Output of a DFT surrogate for known or invented materials (not first-principles results)

Nb14CrIr in P4/mmm, #123 was studied in ML-DFT-r2SCAN, where its imaginary part of the relative permittivity at 633 nm equals 27.2.
Within ML-DFT-r2SCAN, Sr2Zn2Te3Pd8Se in P1, #1 is found to have an imaginary part of the relative permittivity at 633 nm of 14.6.
Within ML-DFT-r2SCAN, Co2NiGa8 in Cmmm, #65 is found to have an imaginary part of the relative permittivity at 633 nm of 15.5.
Ca5Sc3N6 in Im-3m, #229 was studied in ML-DFT-r2SCAN, where its imaginary part of the relative permittivity at 633 nm equals 1.4.